non-crystalline Ni40Ti37W17Si6
functional: ML-r2SCAN
remark: a learned potential made the glass
density: 8.90 g/cm³

non-crystalline Mg36Fe35Zr29
functional: ML-r2SCAN
remark: a learned potential made the glass
density: 4.84 g/cm³

non-crystalline Co61B29La10
functional: ML-r2SCAN
remark: a learned potential made the glass
density: 7.56 g/cm³

amorphous As22Sb54Se24
functional: ML-r2SCAN+rVV10
remark: a learned potential made the glass
density: 5.65 g/cm³

In7Te45S48 glass
functional: ML-r2SCAN+rVV10
remark: a learned potential made the glass
density: 4.47 g/cm³

83.6HfO2-9Nb2O5-4B2O3-3.4ZrO2 glass (mol%)
functional: ML-r2SCAN+rVV10
remark: a learned potential made the glass
density: 8.11 g/cm³

amorphous Hf86Ti12Al2 oxynitride with 20% N
functional: ML-r2SCAN+rVV10
remark: a learned potential made the glass
density: 9.08 g/cm³

non-crystalline Fe57B25Zr18
functional: ML-r2SCAN
remark: a learned potential made the glass
density: 7.01 g/cm³

non-crystalline Fe60Ni26Zr14
functional: ML-r2SCAN
remark: a learned potential made the glass
density: 7.81 g/cm³

amorphous Al91In9 oxide
functional: ML-r2SCAN+rVV10
remark: a learned potential made the glass
density: 3.60 g/cm³

amorphous Ir65Fe28Ti7 oxide
functional: ML-r2SCAN+rVV10
remark: a learned potential made the glass
density: 7.79 g/cm³

As53P19Te28 glass
functional: ML-r2SCAN+rVV10
remark: a learned potential made the glass
density: 4.85 g/cm³